Approximate values from a learned model for real and hypothetical materials (not simulated directly):

With ML-r2SCAN meta-GGA, we obtain for Ca2AlNbO6 (space group P1, #1) a widest phonon gap of 66 cm-1.
Calculations on PtSnS3 (space group Pnma, #62) with ML-r2SCAN+rVV10 yield a widest phonon gap of 22 cm-1.
Calculations on Ba3Zn2Hf2 (space group Immm, #71) with ML-r2SCAN meta-GGA yield a widest phonon gap of 13 cm-1.
With ML-r2SCAN+U, we obtain for Nd3Co10O17 (space group R-3m, #166) a widest phonon gap of 12 cm-1.
Calculations on BaAuSF (space group Cmme, #67) with ML-r2SCAN meta-GGA yield a widest phonon gap of 17 cm-1.
With ML-r2SCAN meta-GGA, we obtain for SrNi(AsO3)2 (space group R-3, #148) a widest phonon gap of 148 cm-1.
Calculations on Mg4As3P (space group P-4m2, #115) with ML-r2SCAN meta-GGA yield a widest phonon gap of 13 cm-1.
With ML-r2SCAN meta-GGA, we obtain for Cs2AgYF6 (space group Pbcm, #57) a widest phonon gap of 55 cm-1.
Calculations on PdAs8O8 (space group Fm-3m) with ML-r2SCAN meta-GGA yield a widest phonon gap of 147 cm-1.
Calculations on Zn3MgS4 (space group I-42m, #121) with ML-r2SCAN meta-GGA yield a widest phonon gap of 34 cm-1.
With ML-r2SCAN+U, we obtain for NiPtF6 (space group R-3) a widest phonon gap of 154 cm-1.
With ML-r2SCAN+U, we obtain for InV2O6 (space group C2/m, #12) a widest phonon gap of 0 cm-1.
Calculations on Mg2Te3O8 (space group C2/c, #15) with ML-r2SCAN+U yield a widest phonon gap of 16 cm-1.
With ML-r2SCAN meta-GGA, we obtain for Ta2N (space group P-3m1, #164) a widest phonon gap of 250 cm-1.
With ML-r2SCAN+rVV10, we obtain for H5C6N5 (space group P1) a widest phonon gap of 1235 cm-1.
Calculations on YBOS2 (space group P4/nmm, #129) with ML-r2SCAN+rVV10 yield a widest phonon gap of 272 cm-1.